Output of a DFT surrogate for known or invented materials.

Compound; Symmetry; System; Method; Result
SnAgP3; Pnma, #62; calculated at 300 K; ML-r²SCAN; lattice thermal conductivity κ_pure of isotopically pure material 2.29 W/(m K)
Ag6Cd3Sc4Ge3Te4S14; P-1, #2; -; ML-r2SCAN+rVV10; average lattice thermal conductivity κL at 300 K without isotope scattering (Boltzmann transport equation, r2SCAN) 0.56 W/(m K)
NbScHg2O6; P1, #1; calculated at 300 K; ML-r2SCAN+U; lattice thermal conductivity κ_pure of isotopically pure material 2.53 W/(m K)
Ir8As8Te3Se5; P1, #1; calculated at 300 K; ML-r2SCAN+rVV10; lattice thermal conductivity κ_pure of isotopically pure material 17.4 W/(m K)
GaCdLa3S7; C2/m, #12; calculated at 300 K; ML-r²SCAN; lattice thermal conductivity κ_pure of isotopically pure material 1.30 W/(m K)
BeMgCl4; P2/m, #10; temperature: 300; ML-r2SCAN+rVV10; average lattice thermal conductivity κL at 300 K without isotope scattering (Boltzmann transport equation, r2SCAN) 3.14 W/(m K)
VFe6Cu4Ni3O16; Cm; at 300 K; ML-r2SCAN+U; lattice thermal conductivity κ_pure of isotopically pure material 8.5 W/(m K)
Na5Y4Si4O16F; P31c; at 300 K; ML-r²SCAN; lattice thermal conductivity κ_pure of isotopically pure material 1.58 W/(m K)
Cs2PtAs2O7; C2/c; at 300 K; ML-r²SCAN; lattice thermal conductivity κ_pure of isotopically pure material 1.04 W/(m K)
HfTlNaCl6; P-31c, #163; temperature: 300; ML-r2SCAN+rVV10; average lattice thermal conductivity κL at 300 K without isotope scattering (Boltzmann transport equation, r2SCAN) 0.43 W/(m K)
BeGeN2; P-4m2, #115; temperature: 300; ML-r2SCAN+rVV10; average lattice thermal conductivity κL at 300 K without isotope scattering (Boltzmann transport equation, r2SCAN) 159 W/(m K)
V2CrO6; P21, #4; calculated at 300 K; ML-r2SCAN+U; lattice thermal conductivity κ_pure of isotopically pure material 9.0 W/(m K)
Pb2SO2(PO4)2; P-1; at 300 K; ML-r²SCAN; lattice thermal conductivity κ_pure of isotopically pure material 0.85 W/(m K)
C18H18N4O4; P-1, #2; -; ML-r²SCAN; average lattice thermal conductivity κL at 300 K without isotope scattering (Boltzmann transport equation, r2SCAN) 1.78 W/(m K)
BaU2S5; P21/c; temperature: 300; ML-r2SCAN+rVV10; average lattice thermal conductivity κL at 300 K without isotope scattering (Boltzmann transport equation, r2SCAN) 1.51 W/(m K)
CrTaO4; C2/c; at 300 K; ML-r²SCAN; lattice thermal conductivity κ_pure of isotopically pure material 12.7 W/(m K)
Ag2In2TeS3; C2; at 300 K; ML-r²SCAN; lattice thermal conductivity κ_pure of isotopically pure material 0.67 W/(m K)
ZnCdBaAs2; Pnma, #62; temperature: 300; ML-r2SCAN+rVV10; average lattice thermal conductivity κL at 300 K without isotope scattering (Boltzmann transport equation, r2SCAN) 1.49 W/(m K)
Ga6TeS12; P-31c, #163; temperature: 300; ML-r²SCAN; average lattice thermal conductivity κL at 300 K without isotope scattering (Boltzmann transport equation, r2SCAN) 2.15 W/(m K)
Ti2Gd2O5S2; C2/m, #12; calculated at 300 K; ML-r²SCAN; lattice thermal conductivity κ_pure of isotopically pure material 5.1 W/(m K)
SnTiGe2Se6; R3, #146; -; ML-r²SCAN; average lattice thermal conductivity κL at 300 K without isotope scattering (Boltzmann transport equation, r2SCAN) 2.38 W/(m K)
SnCu4Ge3Te8; C2/m, #12; calculated at 300 K; ML-r2SCAN+rVV10; lattice thermal conductivity κ_pure of isotopically pure material 1.05 W/(m K)
K3NaAc4O8; Pca21; temperature: 300; ML-r²SCAN; average lattice thermal conductivity κL at 300 K without isotope scattering (Boltzmann transport equation, r2SCAN) 2.01 W/(m K)
CaSiS3; P21/c, #14; -; ML-r²SCAN; average lattice thermal conductivity κL at 300 K without isotope scattering (Boltzmann transport equation, r2SCAN) 1.16 W/(m K)
BaCdTe2; I-42d; temperature: 300; ML-r²SCAN; average lattice thermal conductivity κL at 300 K without isotope scattering (Boltzmann transport equation, r2SCAN) 0.40 W/(m K)
MgP2; P41212, #92; calculated at 300 K; ML-r2SCAN+rVV10; lattice thermal conductivity κ_pure of isotopically pure material 11.3 W/(m K)
LuLaCs2S4; P-3m1, #164; calculated at 300 K; ML-r2SCAN+rVV10; lattice thermal conductivity κ_pure of isotopically pure material 2.83 W/(m K)
Sc2Zn2AgTlSe6; I222, #23; temperature: 300; ML-r²SCAN; average lattice thermal conductivity κL at 300 K without isotope scattering (Boltzmann transport equation, r2SCAN) 0.52 W/(m K)
Sn7SrP10; C2, #5; calculated at 300 K; ML-r²SCAN; lattice thermal conductivity κ_pure of isotopically pure material 1.22 W/(m K)
GaSiBAsCN; R3m, #160; temperature: 300; ML-r²SCAN; average lattice thermal conductivity κL at 300 K without isotope scattering (Boltzmann transport equation, r2SCAN) 118 W/(m K)
CoK2O3; C2/m, #12; -; ML-r²SCAN; average lattice thermal conductivity κL at 300 K without isotope scattering (Boltzmann transport equation, r2SCAN) 2.03 W/(m K)
MoWBeMgN4; R3m, #160; calculated at 300 K; ML-r²SCAN; lattice thermal conductivity κ_pure of isotopically pure material 38 W/(m K)